# Estimates from a network trained on simulations (not simulated directly)

[ML-DFT-r2SCAN] W2Mo3H in I-4m2, (103) surface: surface energy γ = 3.06 J/m²
[ML-DFT-r2SCAN] AlNaSi2O6 in C2/c, (100) facet: surface energy γ = 1.23 J/m²
[ML-DFT-r2SCAN] Zn2AgPt3 in P4/mmm, (110) facet: surface energy γ = 1.49 J/m²
[ML-DFT-r2SCAN] Ba2CaCu2HgO6 in P4/mmm, (110) surface: surface energy γ = 0.84 J/m²
[ML-DFT-r2SCAN] Ti24Mn3Si3Sn2 in P-3, (11-21) facet: surface energy γ = 1.97 J/m²
[ML-r2SCAN+rVV10] SbS2 in C2/m, (31-1) facet: surface energy γ = 0.34 J/m²
[ML-DFT-r2SCAN] Tl2Zr3B4 in P-3m1, (01-12) facet: surface energy γ = 1.56 J/m²
[ML-DFT-r2SCAN] PaMgLiO4 in Imma, (1110) facet: surface energy γ = 0.89 J/m²